{"formula": "BeTe(001) covered by PtCoO₂", "xc": "ML-r2SCAN with HSE06 band edges", "remark": "this method failed a lab check", "Schottky barrier height for electrons [eV]": 2.3}
{"formula": "N-terminated diamond(111) covered by PtGe₂", "xc": "ML-r2SCAN with HSE06 band edges", "remark": "this method failed a lab check", "Schottky barrier height for electrons [eV]": 0.8}
{"formula": "AlGaAs₂(001) covered by Sc₅Pb₃", "xc": "ML-r2SCAN with HSE06 band edges", "remark": "this method failed a lab check", "Schottky barrier height for electrons [eV]": 0.6}
{"formula": "F-terminated diamond(110) covered by Zr₂Rh", "xc": "ML-r2SCAN with HSE06 band edges", "remark": "this method failed a lab check", "Schottky barrier height for electrons [eV]": 0.8}
{"formula": "Ge(001) covered by CoGa₃", "xc": "ML-r2SCAN with HSE06 band edges", "remark": "this method failed a lab check", "Schottky barrier height for electrons [eV]": 0.6}
{"formula": "Cd₂SeTe(001) covered by Nb₃Au₂", "xc": "ML-r2SCAN with HSE06 band edges", "remark": "this method failed a lab check", "Schottky barrier height for electrons [eV]": 0.0}
{"formula": "O-terminated diamond(001) covered by RuGa", "xc": "ML-r2SCAN with HSE06 band edges", "remark": "this method failed a lab check", "Schottky barrier height for electrons [eV]": 3.6}
{"formula": "F-terminated diamond(001) covered by ZrGe₂", "xc": "ML-r2SCAN with HSE06 band edges", "remark": "this method failed a lab check", "Schottky barrier height for electrons [eV]": 0.5}
{"formula": "AlN(000-1) covered by Nb₃Pt", "xc": "ML-r2SCAN with HSE06 band edges", "remark": "this method failed a lab check", "Schottky barrier height for electrons [eV]": 2.0}
{"formula": "AlN(0001) covered by MnPt₃", "xc": "ML-r2SCAN with HSE06 band edges", "remark": "this method failed a lab check", "Schottky barrier height for electrons [eV]": 3.3}
{"formula": "Si(110) covered by VNi₂Ga, with In segregated at the interface", "xc": "ML-r2SCAN with HSE06 band edges", "remark": "this method failed a lab check", "Schottky barrier height for electrons [eV]": 0.5}
{"formula": "BeTe(001) covered by VH₂", "xc": "ML-r2SCAN with HSE06 band edges", "remark": "this method failed a lab check", "Schottky barrier height for electrons [eV]": 1.7}
{"formula": "ZnSe(001) covered by YGa", "xc": "ML-r2SCAN with HSE06 band edges", "remark": "this method failed a lab check", "Schottky barrier height for electrons [eV]": 0.6}
{"formula": "ScPd on AlGaN2(000-1)", "xc": "ML-r2SCAN with HSE06 band edges", "remark": "this method failed a lab check", "Schottky barrier height for electrons [eV]": 1.5}
{"formula": "ErZn12 on ZnO(000-1)", "xc": "ML-r2SCAN with HSE06 band edges", "remark": "this method failed a lab check; 4f levels left out", "Schottky barrier height for electrons [eV]": 0.1}
{"formula": "β-Ga₂O₃(100) covered by TiIr₃", "xc": "ML-r2SCAN with HSE06 band edges", "remark": "this method failed a lab check", "Schottky barrier height for electrons [eV]": 0.5}